Estimates for ideal, clean interfaces

According to ML-predicted r²SCAN+rVV10, a film of NbB2(10-11) [P6/mmm] on Ru(10-11) [P63/mmc] has a work per unit area to separate the interface into two free surfaces of 4.56 J m⁻². According to ML-predicted r²SCAN+rVV10, a film of Pd5B2(100) [C2/c] on C(0001) [P63/mmc] has a work per unit area to separate the interface into two free surfaces of 0.79 J m⁻². According to ML-predicted r²SCAN+rVV10, a film of Fe(100) [Im-3m] on Ag2BaSnSe4(010) [I222] (remark: this method failed a lab check: work of separation) has a work per unit area to separate the interface into two free surfaces of 1.86 J m⁻². According to ML-predicted r²SCAN+rVV10, P4/mmm NbIr(110) on F-43m ZnSe(110) (remark: this method failed a lab check: work of separation) has a work per unit area to separate the interface into two free surfaces of 2 J m⁻².